Estimates for ideal, clean interfaces

crystal  method  remark  interfacial work of separation [J/m²]
Mg(0001)/N-terminated Ta2N(11−21) (ε-Fe2N structure) interface  ML-r²SCAN+rVV10  this method has passed no lab check, and failed one on pairs that react  1.98